A fitted model's guesses for known or invented materials (not calculations):

NiCo3 gate electrode on amorphous HfSiO4, interfacial oxygen 7 nm⁻² | ML-r2SCAN meta-GGA (remark: a learned potential made the glass) | ideal work of separation with unrelaxed surfaces 1.44 J m⁻²
Y2LaRb3S6 (space group #12) | ML-r²SCAN+rVV10 | G-modulus 27.7 GPa
As2TeSeS (space group P21/m), neutral S vacancy, S-rich | ML-r2SCAN meta-GGA | formation energy 1.20 eV
amorphous Ge41As22Te22Se15 | ML-r²SCAN+rVV10 (remark: a learned potential made the glass) | Young modulus 31.9 GPa
Al5HfZn4S12 (space group #1) | ML-HSE06 hybrid DFT | ΔEf -1.09 eV/atom
Be2GeSiP4 (space group Pc), interstitial Br | an ML model of the study of a defect (r²SCAN+rVV10, against HSE06's band edges) (remark: further charges may be stable) | defect formation energy at mid-gap under the most favorable growth conditions 5.08 eV
Zr10As3PSe8 (space group #166) | ML-r²SCAN+rVV10 | predicted Eg 0.00 eV
Be3Gd2La6Si3O20 (space group #12) | ML-r2SCAN meta-GGA | ΔEf -3.45 eV/atom
In(110)/RbO(011) interface | ML-r²SCAN+rVV10 (remark: this method failed a lab check) | W_sep 0.34 J m⁻²
NaScO2(10-14) deposited on Li2CeN2(0001) | ML-r²SCAN+rVV10 with HSE06 band edges | barrier height for holes going from NaScO2 to Li2CeN2 -2.31 eV
amorphous Ca34W23Se43 | ML-r2SCAN meta-GGA (remark: a learned potential made the glass) | ε(0) 14.6
Tl2CCl4 (space group P21/m) | ML-r²SCAN+U+rVV10 | valence-band hole effective mass 1.62 m0
amorphous Sc17Ti8Sb31Se44 | ML-r²SCAN with HSE06's shift (remark: a learned potential made the glass; this method failed a lab check) | predicted Tauc bandgap Eg 1.27 eV
Zn3CrSc2(10-12) surface (space group #164) | ML-r2SCAN meta-GGA | specific surface energy 1.48 J m⁻²
Au3Hf4Cu (space group #166) | ML-r2SCAN meta-GGA | ΔEf -0.37 eV/atom
Zr8ScGa3Ni3Ir (space group P1), (001) surface | ML-r2SCAN meta-GGA | work function 3.44 eV
CuGaSe2 (space group Cc), (110) surface | ML-r²SCAN+rVV10 | specific surface energy 0.55 J m⁻²
barium titanate (space group #20), point defect Cl_O | ML-DD-RSH-CAM (remark: further charges may be stable) | donor level (0/+1) above Ev 3.97 eV
Sr3CaO4 (space group Cmmm), O vacancy | ML-DD-RSH-CAM (remark: further charges may be stable) | donor level (0/+1) above Ev 4.96 eV
Ti4AcLa3O14 (space group #15) | ML-HSE06 hybrid DFT | predicted Eg 4.14 eV
Zn2AuIr (space group #123) | ML-r2SCAN meta-GGA | Drude plasma energy ħΩ_p 5.93 eV
HfC(100) on a PbSe(100) substrate | ML-r²SCAN+rVV10 with HSE06 band edges (remark: this method failed a lab check) | Schottky barrier to the conduction band -0.06 eV
ordered Mg0.5Cd0.25Zn0.25Te (space group #111), temperature: 300 | ML-r²SCAN+rVV10 | average lattice thermal conductivity κL at 300 K without isotope scattering (Boltzmann transport equation, r2SCAN) 6.4 W/(m·K)
Sb solute in Ti at 600 K | ML-r2SCAN meta-GGA | Gibbs energy of GB segregation -0.31 eV